Estimated by a model fitted to DFT

With estimated r2SCAN+rVV10, we obtain for V (110)/YB6 (111) (calcium hexaboride type) (remark: this method has passed no lab check, and failed one on pairs that react) an interfacial work of separation of 4.05 J m-2.